# Predictions of a model fitted to DFT for real and hypothetical materials

VRh on AlGaSb2(110) / ML-r²SCAN with HSE06 band edges (remark: this method failed a lab check) / Schottky barrier height for electrons 0.47 eV
ErAs contact on 4H-SiC(000-1) / ML-r²SCAN with HSE06 band edges (remark: this method failed a lab check; 4f levels left out) / Schottky barrier height for electrons 2.74 eV
YGa on diamond(111) / ML-r²SCAN with HSE06 band edges (remark: this method failed a lab check) / Schottky barrier height for electrons 3.99 eV
LaZn5 contact on Ge(110) / ML-r²SCAN with HSE06 band edges (remark: this method failed a lab check) / Schottky barrier height for electrons 0.51 eV
Sc3CoC4 contact on O-terminated diamond(001) / ML-r²SCAN with HSE06 band edges (remark: this method failed a lab check) / Schottky barrier height for electrons 3.64 eV
LuB2 contact on BeTe(001) / ML-r²SCAN with HSE06 band edges (remark: this method failed a lab check) / Schottky barrier height for electrons 1.22 eV
Sc5Si3 on GaSb(110) / ML-r²SCAN with HSE06 band edges (remark: this method failed a lab check) / Schottky barrier height for electrons 0.24 eV
LaZn4 contact on 4H-SiC(000-1) / ML-r²SCAN with HSE06 band edges (remark: this method failed a lab check) / Schottky barrier height for electrons 2.26 eV
Zr2Pd contact on 4H-SiC(0001) / ML-r²SCAN with HSE06 band edges (remark: this method failed a lab check) / Schottky barrier height for electrons 1.12 eV
LuB2 contact on InGaP2(001) / ML-r²SCAN with HSE06 band edges (remark: this method failed a lab check) / Schottky barrier height for electrons 0.61 eV
Ni2B on ZnTe(001) / ML-r²SCAN with HSE06 band edges (remark: this method failed a lab check) / Schottky barrier height for electrons 1.35 eV
Y2In contact on c-BN(110) / ML-r²SCAN with HSE06 band edges (remark: this method failed a lab check) / Schottky barrier height for electrons 2.75 eV
Zr3Si2 on AlSb(001) / ML-r²SCAN with HSE06 band edges (remark: this method failed a lab check) / Schottky barrier height for electrons 0.96 eV
Yb3Ge5 contact on InP(001) / ML-r²SCAN with HSE06 band edges (remark: this method failed a lab check) / Schottky barrier height for electrons 0.03 eV
Pd2Ga contact on GaAs(001) / ML-r²SCAN with HSE06 band edges (remark: this method failed a lab check) / Schottky barrier height for electrons 0.77 eV
TaIr on In2AsP(001) / ML-r²SCAN with HSE06 band edges (remark: this method failed a lab check) / Schottky barrier height for electrons -0.03 eV
YPd3 contact on Ge(110) / ML-r²SCAN with HSE06 band edges (remark: this method failed a lab check) / Schottky barrier height for electrons 0.58 eV
LaRh2 contact on InAlAs2(001) / ML-r²SCAN with HSE06 band edges (remark: this method failed a lab check) / Schottky barrier height for electrons 0.26 eV
CaSi2 contact on AlGaAs2(001) / ML-r²SCAN with HSE06 band edges (remark: this method failed a lab check) / Schottky barrier height for electrons 0.72 eV
YPt3 on 6H-SiC(000-1) / ML-r²SCAN with HSE06 band edges (remark: this method failed a lab check) / Schottky barrier height for electrons 0.96 eV
TaB on ZnTe(001) / ML-r²SCAN with HSE06 band edges (remark: this method failed a lab check) / Schottky barrier height for electrons 1.40 eV
ZrPd3 contact on c-BN(001) / ML-r²SCAN with HSE06 band edges (remark: this method failed a lab check) / Schottky barrier height for electrons 3.41 eV
PtPb4 contact on SiGe(110) / ML-r²SCAN with HSE06 band edges (remark: this method failed a lab check) / Schottky barrier height for electrons 0.81 eV
MgIn on CdZnTe2(001) / ML-r²SCAN with HSE06 band edges (remark: this method failed a lab check) / Schottky barrier height for electrons 0.28 eV
ZrNi3 contact on β-Ga2O3(100) / ML-r²SCAN with HSE06 band edges (remark: this method failed a lab check) / Schottky barrier height for electrons 0.23 eV
LaPd5 on ZnO(10-10) / ML-r²SCAN with HSE06 band edges (remark: this method failed a lab check) / Schottky barrier height for electrons -0.22 eV
RhO2 contact on 3C-SiC(110) / ML-r²SCAN with HSE06 band edges (remark: this method failed a lab check) / Schottky barrier height for electrons 0.99 eV
HfCo on 3C-SiC(001) / ML-r²SCAN with HSE06 band edges (remark: this method failed a lab check) / Schottky barrier height for electrons 0.43 eV
WRh3 on AlP(001) / ML-r²SCAN with HSE06 band edges (remark: this method failed a lab check) / Schottky barrier height for electrons 0.77 eV
TiRe contact on O-terminated diamond(001) / ML-r²SCAN with HSE06 band edges (remark: this method failed a lab check) / Schottky barrier height for electrons 3.67 eV
RuB2 contact on 3C-SiC(001) / ML-r²SCAN with HSE06 band edges (remark: this method failed a lab check) / Schottky barrier height for electrons 0.55 eV
NbIr contact on SiGe(001) / ML-r²SCAN with HSE06 band edges (remark: this method failed a lab check) / Schottky barrier height for electrons 0.64 eV